- Y6Te8Pb3S (C2/c), (22-1) surface: ML-r²SCAN surface formation energy 0.40 J m⁻²
- SrSc2Ge2Bi2Te9 (P-3m1, #164): ML-r2SCAN+rVV10 estimated band gap 1.11 eV
- Ra4TeSe3 (Ama2): ML-r2SCAN+rVV10 conduction-band effective mass 0.40 m_e
- Au4Zn2Ni2Co3 (P-3m1, #164): ML-GGA-PBEsol heat of formation 0.00 eV atom⁻¹